crystal; space group; system; theory; remark; result
FrBaNbS4; P2_1/m; -; ML-r2SCAN meta-GGA; -; ε_elec from r2SCAN 4.17
GaSe(0001) [P6_3/mmc]/TiN(100) interface, coincidence cell 2; -; -; ML-r²SCAN+rVV10; this method failed a lab check; ideal work of separation (W_sep) 0.53 J/m2
TmMoO4F; C2/m; chlorine substitutional on oxygen (ClO); ML-DD-RSH-CAM; "further charges may be stable; 4f levels left out"; (0/-) thermodynamic transition level above the valence band edge 6.48 eV
hafnium monosulfide; I4_1md; -; ML-r2SCAN meta-GGA; -; B0 161 GPa
TaFe2SbO8; I4_1/amd; -; ML-HSE06 hybrid DFT; without LO-TO splitting; highest phonon wavenumber at q = 0 (without LO–TO splitting) 845 cm⁻¹
rubidium molybdate; I4/mmm; interstitial rubidium diffusion, ion charge: 1, path: the easiest; ML-r²SCAN on a learned potential's paths; -; migration energy 0.22 eV
AgHg2AlTe4; I-42m; Co on Al's site; ML-HSE06 hybrid DFT; further charges may be stable; (0/-) thermodynamic transition level above the valence band edge 0.04 eV
SiNiGe2Pt2; P-6m2; -; ML-r2SCAN meta-GGA; -; B0 170 GPa